Rough figures, taken from calculations and perturbed at random

crystal  system  theory  remark  result
zircon-type ZrSiO4  complex formed by a substitutional P impurity at the Si site and the Si vacancy (PSi–VSi)  approximate DFT-HSE06  the host may rearrange around P_Si–v_Si(+3); P_Si–v_Si(+3) has rearranged away from the named sites; P_Si–v_Si can rearrange into a lower defect; a lower state of P_Si–v_Si(+3) may be missing; v_Si(0) can rearrange into a lower defect; the host may rearrange around v_Si(0); v_Si can rearrange into a lower defect  binding energy (> 0 is attractive) for P_Si^{•} + V_Si^{×} + 2 h⁺ -> (P_Si–V_Si)^{•••} 1.34 eV
diamond (carbon)  complex formed by a substitutional B dopant and a substitutional Si dopant (BC–SiC)  approximate DFT-HSE06  -  binding energy (> 0 is attractive) for B_C′ + Si_C^{×} + h⁺ -> (B_C–Si_C)^{×} 0.3 eV
cubic gallium arsenide  complex formed by a substitutional Mg impurity at the Ga site and a substitutional Sn impurity at the Ga site (MgGa–SnGa)  approximate DFT-HSE06  -  binding energy (> 0 is attractive) for Fermi level in the middle of the gap 0.31 eV
beta-silicon nitride  complex formed by a substitutional Hf impurity at the Si site and the Si vacancy (HfSi–VSi)  approximate DFT-HSE06  Hf_Si–v_Si(0) can rearrange into a lower defect; the host may rearrange around Hf_Si–v_Si(0); Hf_Si–v_Si can rearrange into a lower defect; v_Si can rearrange into a lower defect  binding energy (> 0 is attractive) for Hf_Si^{×} + V_Si^{×} -> (Hf_Si–V_Si)^{×} 1.61 eV